Machine-learning estimates, not calculations

[estimated DFT-HSE06] 4H-carborundum, C-site Cl complexed with a vanadium interstitial (remark: shallow levels aren't counted): transition level ε(+1/0) measured down from the CBM = 0.83 eV
[surrogate HSE06] hexagonal La2O3, Cl_O-Ge_La complex (remark: shallow levels aren't counted): depth of the 0/-2 level below the CBM = 1.06 eV
[ML-HSE06] monoclinic HfO2, W-on-Hf substitution and the Cu interstitial side by side: binding energy (positive if they attract) (W_Hf(0) + Cu_i(-1) → W_Hf–Cu_i(-1)) = 0.8 eV
[ML-predicted HSE06] silicon, Sb-on-Si substitution paired with the Cr interstitial at nearest-neighbour distance: binding energy evaluated at the valence band's top = -0.36 eV
[ML-estimated HSE06] α-quartz SiO2, nearest-neighbour configuration of one N atom in an interstitial position and a single Ga atom replacing Si: pair binding energy for a Fermi level at the conduction band's bottom = -1.19 eV
[surrogate HSE06] monoclinic ZrO2, Ca in place of one Zr atom beside substitutional As on the Zr sublattice (remark: shallow levels aren't counted): +1/-1 level relative to the VBM = 1.24 eV
[estimated HSE06] zinc-blende BAs, one As atom in place of a host B atom directly beside a single Mg atom replacing B: pair binding energy at total charge -1 = 0.09 eV
[estimated r2SCAN] ZnTe (space group F-43m), O migration by the vacancy mechanism, zinc-blende, on Te's site, paired with a vacancy of Te, charge 0: migration barrier = 2.03 eV